Calculated results with some random noise added

crystal & space group & case & theory & remark & result \\
\hline
wurtzite BeO & - & Cu$_\text{i}$ diffusion, 1+ charge state & approximate r2SCAN & - & migration barrier in the (0 0 1) plane 0.16 eV \\
tetragonal SrTiO3 & I4/mcm & Nb on Ti's site next to interstitial H & approximate HSE06 & sensitive to the host's soft mode; the perfect host can distort, which the reference lacks & association energy for neutral pair from neutral constituents (positive if bound) -0.29 eV \\
monoclinic HfO$_2$ & - & V$_\text{Hf}$–Li$_\text{i}$ center & approximate HSE06 & the atom fills the vacancy & (-/3-) CTL above the VBM 1.61 eV \\
ordered Hf$_{0.5}$Zr$_{0.5}$O$_2$ & Pc & La$_\text{Hf}$–Ti$_\text{Hf}$ center, an ordered alloy & approximate HSE06 & - & association energy for (La$_\text{Hf}$–Ti$_\text{Hf}$)$^{0}$ from La$_\text{Hf}^{0}$ + Ti$_\text{Hf}^{0}$ (positive if bound) 0.2 eV \\
InGaZnO4 & P2/m & Hf on In's site next to a vacancy of Ga, an ordered alloy & approximate HSE06 & Hf_In–v_Ga(+3) can rearrange into a lower defect; the host may rearrange around Hf_In–v_Ga(+3); Hf_In–v_Ga can rearrange into a lower defect; the host may rearrange around v_Ga(0); v_Ga can rearrange into a lower defect & association energy for (Hf$_\text{In}$–V$_\text{Ga}$)$^{3+}$ from Hf$_\text{In}^{+}$ + V$_\text{Ga}^{0}$ + 2 h⁺ (positive if bound) 1.02 eV \\
4H-SiC & - & P$_\text{C}$–V$_\text{C}$ center & approximate HSE06 & - & association energy for (P$_\text{C}$–V$_\text{C}$)$^{2+}$ from P$_\text{C}^{+}$ + V$_\text{C}^{+}$ (positive if bound) 0.31 eV \\
alpha-quartz GeO2 & P3121 & F on O's site next to Hf on Ge's site & approximate HSE06 & F_O–Hf_Ge(-1) has rearranged away from the named sites & (+/-) CTL above the VBM 4.71 eV \\
wurtzite GaN & P6$_3$mc & B$_\text{Ga}$–Be$_\text{i}$ center & approximate HSE06 & - & association energy for p-type limit, E$_F$ = E$_v$ (positive if bound) 0.91 eV \\
orthorhombic YF$_3$ & - & O$_\text{i}$ diffusion, neutral charge state & approximate r2SCAN & - & energy barrier for three-dimensional migration 0.92 eV \\
c-Si & - & Se$_\text{Si}$–O$_\text{i}$ center & approximate HSE06 & - & association energy for n-type limit, E$_F$ = E$_c$ (positive if bound) 0.17 eV \\
wurtzite AlN & P6$_3$mc & S$_\text{N}$–Si$_\text{Al}$ center & approximate HSE06 & - & (2+/+) CTL above the VBM 4.2 eV \\
c-BN & - & Si$_\text{B}$–Si$_\text{B}$ center & approximate HSE06 & - & association energy for (Si$_\text{B}$–Si$_\text{B}$)$^{0}$ from Si$_\text{B}^{-}$ + Si$_\text{B}^{+}$ (positive if bound) 2.56 eV \\